Within ML-DFT-r2SCAN, K4Zn2CoH11 (I212121) is found to have a hole mass of 21.1 m_e.
Within ML-r2SCAN+rVV10, Fm-3m CdF2 (111) on a Cmcm La3TaO7 (110) substrate (remark: this method failed a lab check) is found to have a work of separation of 1.23 J/m².
Within ML-DFT-r2SCAN, K4Y3PF18 (Pnma) is found to have a shear modulus of 20.1 GPa.
Ca2IrPdIn4 (Amm2) was studied in ML-DFT-r2SCAN, where its bulk modulus equals 68 GPa.
melt-quenched amorphous Al0.79Si0.21O0.888N0.478 was studied in an ML model of a learned potential, where its density equals 2.94 g/cm³.
Within ML-DFT-r2SCAN, a dilute Zr impurity in beta-W is found to have a heat of solution from its element of 0.54 eV.
SrZn2Ag11Pd2Pt (P1) was studied in ML-DFT-r2SCAN, where its shear modulus equals 28.4 GPa.
crystalline RuW deposited on Al2O3 was studied in ML-DFT-r2SCAN (remark: a learned potential made the glass), where its unrelaxed work of separation equals 2.39 J/m².
Within ML-DFT-r2SCAN, GaAs (110) contacted by Ta3B4 is found to have an interface energy of 1.71 J/m².
melt-quenched amorphous Ti0.74Sr0.26O0.696N0.696 was studied in ML-r2SCAN+rVV10 (remark: a learned potential made the glass), where its Young's modulus equals 112 GPa.
Si on S's site in CaS3 (Aea2) was studied in ML-DD-RSH-CAM (remark: further charges may be stable), where its transition level above valence band (0/-1) equals 1.64 eV.
Within ML-r2SCAN+rVV10, the (210) surface plane of Sr3NbAs3O (Pnma) is found to have an ionization energy of 4.06 eV.
RbCoCuO3 (Cmcm) was studied in ML-r2SCAN+U and HSE06, where its electronic permittivity equals 4.01.
IrPt3Sn4 (P-3m1) was studied in ML-DFT-r2SCAN, where its shear modulus equals 51 GPa.
Within ML-DFT-HSE06, Y4SnGe2 (I-42d) is found to have an estimated band gap of 0.00 eV.
Within ML-r2SCAN with HSE06's shift, amorphous As37Sb41Te18Si4 (remark: a learned potential made the glass; this method failed a lab check) is found to have an estimated Tauc gap of 0.36 eV.